Cr2Ir3Zn (P4/mmm) by ML-r²SCAN -> bulk modulus 236 GPa
orthorhombic Ca2Ge(001)/orthorhombic GeSe(100) interface by ML-r2SCAN+rVV10 with HSE06 band edges -> valence offset (film less substrate) 0.81 eV